Q: What does ML-r²SCAN give for Mg3Rh5B2 in P4/mbm?
A: The interband ε2 (3 eV) is 10.0.

Task: estimate the ML-r²SCAN result for Ta6AlC in Pm-3.
Answer: interband ε2 (3 eV) 18.0

Task: estimate the ML-r²SCAN result for CaAu2In in Fm-3m.
Answer: interband ε2 (3 eV) 3.01

Q: What does ML-r²SCAN give for Os3Co4Ge in P4/mmm?
A: The interband ε2 (3 eV) is 19.4.